Estimated by a model fitted to DFT

Within estimated HSE06, the C_Al-Li_Al associate in α-Al2O3 (R-3c, rhombohedral) is found to have a binding energy E_b for n-type limit, E_F = E_c (energy cost of separating the pair) of -1.24 eV. Within estimated HSE06, the B_C-N_i associate in 4H-SiC is found to have a binding energy E_b for p-type limit, E_F = E_v (energy cost of separating the pair) of 3.52 eV. Within surrogate HSE06, the La_Hf-V_Hf associate in HfO2 (Pca2_1, orthorhombic) is found to have a binding energy E_b for La_Hf^-1 + V_Hf^-1 -> (La_Hf–V_Hf)^-2 (energy cost of separating the pair) of 0.54 eV. Within surrogate HSE06, the Mg_Zr-N_O associate in ordered Hf0.5Zr0.5O2 (Pc, monoclinic) (an ordered alloy) is found to have a binding energy E_b for Mg_Zr^-2 + N_O^+1 -> (Mg_Zr–N_O)^-1 (energy cost of separating the pair) of 0.72 eV. The Ta_Sn-Cl_i associate in cassiterite (SnO2) was studied in ML-HSE06, where its binding energy E_b for E_F = E_v + E_g/2 (energy cost of separating the pair) equals -0.12 eV. The N_O-W_Ga associate in β-Ga2O3 was studied in ML-estimated HSE06, where its binding energy E_b for Fermi level at the host's own trapped hole's level (energy cost of separating the pair) equals -3.25 eV. The Sc_B-Co_i associate in BN (F-43m, cubic) was studied in estimated HSE06, where its binding energy E_b for Sc_B^0 + Co_i^-1 -> (Sc_B–Co_i)^-1 (energy cost of separating the pair) equals 1.12 eV. The Ca_Mg-Sb_Mg associate in MgO (Fm-3m, cubic) was studied in ML-HSE06, where its binding energy E_b for Ca_Mg^0 + Sb_Mg^-1 -> (Ca_Mg–Sb_Mg)^-1 (energy cost of separating the pair) equals 0.2 eV. Within ML-estimated HSE06, the Mo_Ga-F_i associate in zinc blende GaAs is found to have a binding energy E_b for neutral pair from neutral constituents (energy cost of separating the pair) of 1.25 eV. The La_In-Mn_i associate in ZnGaInO4 (P2/m, monoclinic) (an ordered alloy) was studied in estimated HSE06, where its binding energy E_b for La_In^0 + Mn_i^+3 -> (La_In–Mn_i)^+3 (energy cost of separating the pair) equals 0.18 eV. Within estimated HSE06, Al on Zr's site next to C on Si's site in ZrSiO4 (I41/amd) is found to have a binding energy E_b for neutral pair from neutral constituents (energy cost of separating the pair) of 0.94 eV. Within ML-estimated HSE06, the F_i-N_i associate in diamond cubic Si (Fd-3m, cubic) is found to have a binding energy E_b for F_i^+1 + N_i^-1 -> (F_i–N_i)^0 (energy cost of separating the pair) of 2.15 eV. Within ML-estimated HSE06, the Sn_Si-Na_i associate in β-Si3N4 is found to have a binding energy E_b for Sn_Si^-2 + Na_i^+1 -> (Sn_Si–Na_i)^-1 (energy cost of separating the pair) of 1.85 eV. Within ML-HSE06, Be on In's site next to Cd on In's site in bixbyite In2O3 (Ia-3) is found to have a binding energy E_b for neutral pair from neutral constituents (energy cost of separating the pair) of 1.08 eV. The Ge_Be-H_i associate in wurtzite BeO (P6_3mc, hexagonal) was studied in ML-HSE06, where its binding energy E_b for Ge_Be^+2 + H_i^+1 -> (Ge_Be–H_i)^+3 (energy cost of separating the pair) equals -1.7 eV. Within ML-predicted HSE06, the W_Ga-Y_Ga associate in wurtzite GaN is found to have a binding energy E_b for W_Ga^+3 + Y_Ga^0 -> (W_Ga–Y_Ga)^+3 (energy cost of separating the pair) of 0.12 eV. Within ML-estimated HSE06, the Ca_Sr-V_Sr associate in tetragonal TiSrO3 (I4/mcm, tetragonal) is found to have a binding energy E_b for Ca_Sr^0 + V_Sr^-2 -> (Ca_Sr–V_Sr)^-2 (energy cost of separating the pair) of -0.22 eV. Within ML-HSE06, the Sc_Ti-Be_i associate in anatase (TiO2) is found to have a binding energy E_b for neutral pair from neutral constituents (energy cost of separating the pair) of 3.06 eV. Within estimated HSE06, Ag on Zn's site next to Ba on Zn's site in wurtzite ZnO (P63mc) is found to have a binding energy E_b for Ag_Zn^0 + Ba_Zn^0 -> (Ag_Zn–Ba_Zn)^0 (energy cost of separating the pair) of 0.15 eV. Within ML-estimated HSE06, N on C's site next to Si on C's site in C (Fd-3m) is found to have a binding energy E_b for N_C^+1 + Si_C^0 -> (N_C–Si_C)^+1 (energy cost of separating the pair) of 1.14 eV. The Sc_Si-N_i associate in hafnon (HfSiO4) was studied in ML-estimated HSE06, where its binding energy E_b for Sc_Si^-1 + N_i^+3 -> (Sc_Si–N_i)^+2 (energy cost of separating the pair) equals 2.01 eV. The Li_Zr-Cl_i associate in monoclinic ZrO2 was studied in surrogate HSE06, where its binding energy E_b for Li_Zr^-3 + Cl_i^0 -> (Li_Zr–Cl_i)^-3 (energy cost of separating the pair) equals 1.1 eV. The As_Sc-N_O associate in cubic Sc2O3 was studied in ML-HSE06, where its binding energy E_b for As_Sc^0 + N_O^-1 -> (As_Sc–N_O)^-1 (energy cost of separating the pair) equals 0.91 eV. Within ML-HSE06, Al on Si's site next to Be on Si's site in alpha-quartz SiO2 (P3221) is found to have a binding energy E_b for p-type limit, E_F = E_v (energy cost of separating the pair) of 1.3 eV. Within ML-estimated HSE06, the Li_i-Na_i associate in romarchite (SnO) is found to have a binding energy E_b for p-type limit, E_F = E_v (energy cost of separating the pair) of -0.08 eV. Within surrogate HSE06, the Cl_O-K_i associate in cuprite Cu2O is found to have a binding energy E_b for Cl_O^-1 + K_i^+1 -> (Cl_O–K_i)^0 (energy cost of separating the pair) of 0.65 eV. The Ga_P-Si_In associate in zinc blende InP was studied in estimated HSE06, where its binding energy E_b for Ga_P^-2 + Si_In^+1 -> (Ga_P–Si_In)^-1 (energy cost of separating the pair) equals 1 eV. The P_S-Y_Mo associate in 2H-MoS2 was studied in ML-predicted HSE06, where its binding energy E_b for E_F = E_v + E_g/2 (energy cost of separating the pair) equals -0.54 eV. Interstitial K next to interstitial K in Si2N2O (Cmc21) was studied in ML-estimated HSE06, where its binding energy E_b for neutral pair from neutral constituents (energy cost of separating the pair) equals 3.04 eV. Zr on La's site next to a vacancy of O in rhombohedral LaAlO3 (R-3c) was studied in surrogate HSE06, where its binding energy E_b for neutral pair from neutral constituents (energy cost of separating the pair) equals 0.19 eV.